Estimates, from a fitted model

Columns: ML-estimated energy gap [eV]; ML-estimated thermal conductivity [W/(m K)]; ML-estimated linear thermal expansion coefficient [×10⁻⁶ K⁻¹]
Bi(TbO2)3: 3.03, 1.55, 10.8
Cu2Lu2O7: 1.26, 4.36, 8.3
RbP2S10B3: 3.45, 1.80, 21.2
La6Nd2Ge3O6: 0.47, 1.24, 11.7
InSnBS4: 2.17, 1.03, 12.8
Sb3AlGe2Se8: 1.14, 0.62, 14.9
NaCa2Nb2.92V0.08O10: 3.57, 1.47, 11.4
Cd0.9Mn0.1S: 2.56, 3.86, 5.5
SbS0.2Se0.8I: 1.66, 0.72, 24.8
TmSi2I11: 2.65, 0.51, 31.0
Cs2IrBr6: 1.41, 0.58, 37.0
Ba3B2S6: 3.31, 1.12, 16.3
Rb9Bi13O24: 2.75, 1.41, 22.5
Be0.06Zn0.94O: 3.41, 16.0, 5.1
CsYHgO3: 3.55, 1.54, 13.0